## Fe11O16 [Imma, No. 74]
ML-HSE06 results
predicted band-gap energy: 0.85 eV

## CsK3Sr2Pb2O8 [P2/m]
ML-HSE06 results
predicted band-gap energy: 2.62 eV

## HSbO3 [P1, No. 1]
ML-HSE06 results
predicted band-gap energy: 3.58 eV

## BaMgZnO3 [Cmcm, No. 63]
ML-HSE06 results
predicted band-gap energy: 4.15 eV

## Y4RuIr3 [P4/mmm, No. 123]
ML-HSE06 results
predicted band-gap energy: 0.00 eV

## LiBiO2 [P2_1, No. 4]
ML-G0W0 with spin-orbit coupling results
predicted band-gap energy: 3.44 eV

## NiSn(BO3)2 [P-1, No. 2]
ML-HSE06 results
predicted band-gap energy: 4.98 eV

## MgW6O12 [R-3, No. 148]
ML-HSE06 results
predicted band-gap energy: 2.73 eV

## CsSrPSe4 [P2_1/m, No. 11]
ML-HSE06 results
predicted band-gap energy: 2.52 eV

## K4CoReAgH15 [C2221]
ML-DD-r²SCANH results
predicted band-gap energy: 4.95 eV

## AuGe16F31 [Pm]
ML-HSE06 results
predicted band-gap energy: 3.38 eV

## Hf9Np2B3SeN17 [P-3m1, No. 164]
ML-HSE06 results
predicted band-gap energy: 1.38 eV